Estimated by a model fitted to DFT

The vacancy–Na complex (Va_Si–Na_i) in 4H-silicon carbide in P63mc, No. 186 was studied in surrogate HSE06, where its E_bind (isolated defects minus complex) for Va_Si⁰ + Na_i⁺¹ → (Va_Si-Na_i)⁺¹ equals 0.89 eV.
The Fe–Mn complex (Fe_Ga–Mn_i) in wurtzite gallium nitride was studied in ML-estimated HSE06 (remark: shallow levels aren't counted), where its charge-state transition level (-1/0) referenced to the VBM equals 2.96 eV.